Crystal; Symmetry; System; Method; Remark; Result
Fe₃Os on an a-SiO₂ substrate; -; -; ML-r2SCAN; a learned potential made the glass; work of separation W_sep without relaxation 1.32 J m-2
hafnium titanium niobium carbide (Hf₃TiNbC₅); Cm; -; ML-r2SCAN; -; rigidity modulus 203 GPa
Sr₃Ga₃Si₂PaO₁₄; P321; -; ML-HSE06; -; predicted band gap 5.47 eV
Ta₅Bi₁₅Te₂Ir₆O₄₈; I4mm; -; ML-r2SCAN+rVV10; -; formation enthalpy -1.65 eV/atom
Y₃SiAl₂; P3̄m1; -; ML-r2SCAN; -; rigidity modulus 38.9 GPa
non-crystalline SiBCaOx (Si:B:Ca = 64:22:14); -; -; ML-r2SCAN+rVV10; a learned potential made the glass; modulus of elasticity 56 GPa
Rb₄YHf₂Sc₃S₁₂; C2/m; -; ML-r2SCAN+rVV10; -; rigidity modulus 28.3 GPa
CaPbWC₂O₉; Pa3̄; -; ML-r2SCAN; -; rigidity modulus 22.1 GPa
intermetallic Ca₂Pd₂Sn; C2/c; (111̄)-oriented surface; ML-r2SCAN+rVV10; -; work function 3.29 eV
SrCN2; R-3m; Si on N's site; ML-HSE06; further charges may be stable; donor level (+/0) above Ev 1.89 eV
BaSiN2; I-42d; -; ML-r2SCAN+D4; -; predicted band gap 3.25 eV
CaGeP₂; P4₁2₁2; -; ML-r2SCAN; -; hole eff. mass 1.01 m_0